Machine-learning estimates, not calculations

At the estimated r²SCAN+rVV10 level, TbZn (100) [Pm-3m] on ZrW₂ (100) [Fd-3m] shows a W_sep of 3.9 J/m2.
According to estimated r²SCAN+rVV10, LaPd₃ (100) [Pm-3m] on MgB₂ (10-11) [P6/mmm] has a W_sep of 3.2 J/m2.
At the estimated r²SCAN+rVV10 level, OsSb₂ (101) [Pnnm] on MnF₂ (110) [P4₂/mnm] shows a W_sep of 0.7 J/m2.
According to estimated r²SCAN+rVV10, Cu₃Ge (100) [Pmmn] on Pd₃Te₂ (010) [Cmcm] has a W_sep of 1.9 J/m2.
At the estimated r²SCAN+rVV10 level, PdCoO₂ (0001) [R-3m] on AlInN₂ (010) [Pmc2₁] [wurtzite (10-10)] (remark: this method failed a lab check: work of separation) shows a W_sep of 3.3 J/m2.
According to estimated r²SCAN+rVV10, HfMo₂ (110) [Fd-3m] on LaCuO₃ (11-20) [R-3c] has a W_sep of 6.2 J/m2.
According to estimated r²SCAN+rVV10, TiAlN₂ (110) [P4/mmm] [rock salt (100)] on LiZn (100) [Fd-3m] has a W_sep of 2 J/m2.
At the estimated r²SCAN+rVV10 level, Sr₂Si (001) [Pnma] on Cu₂CdSnS₄ (001) [I-42m] shows a W_sep of 1.4 J/m2.
At the estimated r²SCAN+rVV10 level, NbRh₃ (110) [Pm-3m] on YScO₃ (100) [Pnma] (remark: this method failed a lab check: work of separation) shows a W_sep of 2.4 J/m2.
At the estimated r²SCAN+rVV10 level, HfH₂ (101) [I4/mmm] on Mo (111) [Im-3m] shows a W_sep of 3 J/m2.
At the estimated r²SCAN+rVV10 level, NdTe (100) [Fm-3m] on Ni (111) [Fm-3m] shows a W_sep of 2.3 J/m2.
At the estimated r²SCAN+rVV10 level, HfGe₂ (010) [Cmcm] on RbAlF₄ (001) [P4/mbm] (remark: this method failed a lab check: work of separation) shows a W_sep of 0.2 J/m2.
At the estimated r²SCAN+rVV10 level, ScPd₃ (110) [Pm-3m] on ThN (111) [Fm-3m] shows a W_sep of 3.9 J/m2.
According to estimated r²SCAN+rVV10, R-3m PtCoO2(01-12) on P-3m1 PtSe2(0001) has a W_sep of 1.1 J/m2.
At the estimated r²SCAN+rVV10 level, P42/mnm RuO2(100) on Cmcm LaRh(010) shows a W_sep of 2.6 J/m2.
According to estimated r²SCAN+rVV10, YGa₂ (10-11) [P6/mmm] on KErTe₂ (0001) [R-3m] (remark: this method failed a lab check: work of separation) has a W_sep of 0.3 J/m2.
According to estimated r²SCAN+rVV10, Nb₅Si₃ (100) [I4/mcm] on VNi₃ (001) [I4/mmm] has a W_sep of 4.7 J/m2.
At the estimated r²SCAN+rVV10 level, Rh (100) [Fm-3m] on LaPb₃ (100) [Pm-3m] shows a W_sep of 3.4 J/m2.
According to estimated r²SCAN+rVV10, TiN (100) [Fm-3m] on RhTe (10-10) [P6₃/mmc] has a W_sep of 0.8 J/m2.
According to estimated r²SCAN+rVV10, PtIn₂ (110) [Fm-3m] on Ta₅Si₃ (110) [I4/mcm] has a W_sep of 3.2 J/m2.
According to estimated r²SCAN+rVV10, PdF₄ (100) [Fdd2] on LaBr₃ (10-10) [P6₃/m] has a W_sep of 1 J/m2.
According to estimated r²SCAN+rVV10, Y₂O₃ (110) [Ia-3] on CuBS₂ (101) [I-42d] has a W_sep of 1.2 J/m2.
At the estimated r²SCAN+rVV10 level, Cmc21 Ge2ON2(110) on P63mc ZnO(10-10) shows a W_sep of 2.1 J/m2.
At the estimated r²SCAN+rVV10 level, NbIr (110) [P4/mmm] on NiSb₂ (010) [Pnnm] shows a W_sep of 2.7 J/m2.